Calculated results with some random noise added

{"formula": "wurtzite ZnO", "sg": "P63mc, hexagonal", "case": "silver interstitial migration, q = +1", "xc": "approximate r²SCAN", "migration barrier in the (0 0 1) plane [eV]": 0.65}
{"formula": "HfO2", "sg": "P21/c", "case": "Zr migration by the interstitial mechanism, monoclinic, charge +4", "xc": "approximate HSE", "[1 0 0] migration barrier [eV]": 2.72}
{"formula": "bixbyite Sc2O3", "sg": "Ia-3, cubic", "case": "hydrogen interstitial migration, q = -1", "xc": "approximate HSE", "3D migration barrier [eV]": 1.19}
{"formula": "β-Ga2O3", "sg": "C2/m, monoclinic", "case": "germanium interstitial migration, q = +2", "xc": "approximate r²SCAN", "[0 1 0] migration barrier [eV]": 0.54}
{"formula": "bcc Nb", "sg": "Im-3m, cubic", "case": "diffusion of niobium-site indium via niobium vacancies", "xc": "approximate r²SCAN", "3D migration barrier [eV]": 0.7}
{"formula": "AlAs", "sg": "F-43m", "case": "Pd migration by the interstitial mechanism, zinc-blende, charge 0", "xc": "approximate HSE", "remark": "The lowest form's or the saddle's largest moves, in the smaller cell and then in HSE06, add up to over 0.8 Å, so HSE06's value is less sure", "3D migration barrier [eV]": 0.45}
{"formula": "wurtzite BeO", "sg": "P63mc, hexagonal", "case": "palladium interstitial migration, q = +2", "xc": "approximate r²SCAN", "3D migration barrier [eV]": 0.92}
{"formula": "LiTaO3", "sg": "R3c", "case": "Na migration by the interstitial mechanism, rhombohedral, charge +1", "xc": "approximate r²SCAN", "3D migration barrier [eV]": 2.12}
{"formula": "orthorhombic YF3", "sg": "Pnma, orthorhombic", "case": "titanium interstitial migration, q = +2, unpaired electrons: 2", "xc": "approximate HSE", "[0 1 0] migration barrier [eV]": 1.21}
{"formula": "zinc-blende GaP", "sg": "F-43m, cubic", "case": "diffusion of phosphorus-site arsenic via phosphorus vacancies, q = +1", "xc": "approximate r²SCAN", "3D migration barrier [eV]": 2.99}
{"formula": "Si3N4", "sg": "P63/m", "case": "B migration by the interstitial mechanism, β-phase, charge -1", "xc": "approximate HSE", "[0 0 1] migration barrier [eV]": 1.18}
{"formula": "diamond-cubic Si", "sg": "Fd-3m, cubic", "case": "zirconium interstitial migration, q = 0, unpaired electrons: 2", "xc": "approximate r²SCAN", "remark": "At the lowest form or the saddle a carrier is only weakly bound, and spreads over much of the supercell", "3D migration barrier [eV]": 1.58}
{"formula": "rutile TiO2", "sg": "P42/mnm, tetragonal", "case": "diffusion of titanium-site aluminum via titanium vacancies, q = -5", "xc": "approximate r²SCAN", "remark": "The guest and the vacancy have formal charges of one sign, so they may repel, and be kept together only by the definition", "3D migration barrier [eV]": 1.7}
{"formula": "CaF2", "sg": "Fm-3m", "case": "In migration by the interstitial mechanism, fluorite-type, charge +1", "xc": "approximate r²SCAN", "remark": "r2SCAN's barrier changed by -0.34 eV from the smaller supercell to the larger, so it may not be converged in the cell's size", "3D migration barrier [eV]": 1.43}
{"formula": "La2O3", "sg": "P-3m1", "case": "Cl migration by the interstitial mechanism, hexagonal, charge -1", "xc": "approximate r²SCAN", "remark": "In r2SCAN a form with the displaced host atom further from the guest, or the host further rearranged, lies up to 0.4 eV below the lowest compact form", "migration barrier in the (0 0 1) plane [eV]": 1.1}
{"formula": "hexagonal BN", "sg": "P63/mmc, hexagonal", "case": "zirconium interstitial migration, q = +2, unpaired electrons: 2", "xc": "approximate HSE", "migration barrier in the (0 0 1) plane [eV]": 0.98}
{"formula": "θ-Al2O3", "sg": "C2/m, monoclinic", "case": "platinum interstitial migration, q = +2", "xc": "approximate HSE", "[0 1 0] migration barrier [eV]": 1.76}
{"formula": "4H-SiC", "sg": "P63mc, hexagonal", "case": "arsenic interstitial migration, q = +3", "xc": "approximate HSE", "migration barrier in the (0 0 1) plane [eV]": 2.46}
{"formula": "tetragonal SnO", "sg": "P4/nmm, tetragonal", "case": "silicon interstitial migration, q = +2", "xc": "approximate HSE", "remark": "r2SCAN's barrier changed by +0.76 eV from the smaller supercell to the larger, so it may not be converged in the cell's size; The r2SCAN search in 216 sites also met a path whose top is at only about 1.3 eV", "migration barrier in the (0 0 1) plane [eV]": 1.57}
{"formula": "diamond-cubic Ge", "sg": "Fd-3m, cubic", "case": "beryllium interstitial migration, q = +2", "xc": "approximate r²SCAN", "3D migration barrier [eV]": 0.58}
{"formula": "rhombohedral YOF", "sg": "R-3m, rhombohedral", "case": "phosphorus interstitial migration, q = -1", "xc": "approximate HSE", "3D migration barrier [eV]": 1.2}
{"formula": "zinc-blende ZnSe", "sg": "F-43m, cubic", "case": "diffusion of selenium-site chlorine via selenium vacancies, q = +3", "xc": "approximate r²SCAN", "remark": "The guest and the vacancy have formal charges of one sign, so they may repel, and be kept together only by the definition", "3D migration barrier [eV]": 1.31}